# Estimates from a network trained on simulations for real and hypothetical materials (not simulated directly)

ML-r2SCAN+rVV10 gives C18H16CdN14O2 in P21/c a shear modulus μ of 6.6 GPa.
ML-r²SCAN predicts that TmOBr in P4/nmm has a shear modulus μ of 23.4 GPa.
ML-r2SCAN+rVV10 gives MgHAsO3 in P-1 a shear modulus μ of 27.5 GPa.
ML-r2SCAN+U gives Be2(BO3)Br in R-3c a shear modulus μ of 37.6 GPa.
ML-r²SCAN predicts that SrGe8Te9P7 in P-1 has a shear modulus μ of 11.9 GPa.
ML-r2SCAN+U gives NaCu2ScF8 in I422 a shear modulus μ of 35.9 GPa.
ML-r²SCAN gives Yb3O6Si2 in Im-3m a shear modulus μ of 65 GPa.
ML-r²SCAN predicts that Cu6Pt2C in P4/mmm has a shear modulus μ of 56 GPa.
ML-r²SCAN predicts that La2Mg3Te3 in P-62m has a shear modulus μ of 24.0 GPa.
ML-r²SCAN gives Mg3Rh3Ag2B in P-62m a shear modulus μ of 54 GPa.
ML-r2SCAN+rVV10 gives CsAg2AuTe2 in C2/m a shear modulus μ of 8.8 GPa.
ML-GGA-PBEsol predicts that Li2MgN in F-43m has a shear modulus μ of 29.0 GPa.
ML-r2SCAN+U predicts that Na4MoO5 in P-1 has a shear modulus μ of 41.8 GPa.
ML-r²SCAN gives Hf2Ti2RePd3Pt in I-42m a shear modulus μ of 61 GPa.
ML-r²SCAN predicts that Sc2LiAuGa4 in P4/mmm has a shear modulus μ of 47.1 GPa.
ML-r²SCAN gives Ca2Ru7B8 in P42/m a shear modulus μ of 110 GPa.
ML-r²SCAN gives SmMg4SnBi3 in I-42d a shear modulus μ of 21.1 GPa.
ML-r²SCAN gives K9MgZn6Cu2F27 in I4/mmm a shear modulus μ of 34.8 GPa.
ML-r²SCAN gives SrCaMgGa4Cu2Sn in Pm a shear modulus μ of 35.7 GPa.
ML-r²SCAN gives Be4GeO6 in P4/mmm a shear modulus μ of 119 GPa.
ML-r2SCAN+U gives Ir5(PPd4)4 in P-1 a shear modulus μ of 50 GPa.
ML-r²SCAN predicts that Mg2Be3Hg11Se16 in Cc has a shear modulus μ of 17.9 GPa.
ML-r²SCAN predicts that AgGe3MoP6 in Fm-3m has a shear modulus μ of 57 GPa.
ML-r2SCAN+rVV10 gives Mg2Ga5P2Se6 in R-3 a shear modulus μ of 23.7 GPa.
ML-r²SCAN gives BaTaSbO6 in Pna21 a shear modulus μ of 65 GPa.
ML-r²SCAN gives Ca2RhIr3Si4 in P-4m2 a shear modulus μ of 59 GPa.
ML-r²SCAN predicts that MgAl4Ni3Te4RhAu3 in P4mm has a shear modulus μ of 30.1 GPa.
ML-r²SCAN gives Pd6Ag5Zn in P2/m a shear modulus μ of 43.5 GPa.
ML-r²SCAN gives W3TcC4 in P-6m2 a shear modulus μ of 249 GPa.
ML-r2SCAN+U gives RbCoCrF6 in C2/m a shear modulus μ of 24.4 GPa.
ML-r2SCAN+rVV10 predicts that La15Y2Cu3Rh2O3 in Cc has a shear modulus μ of 18.3 GPa.
ML-r²SCAN gives Y2BaO2 in I4/mmm a shear modulus μ of 17.9 GPa.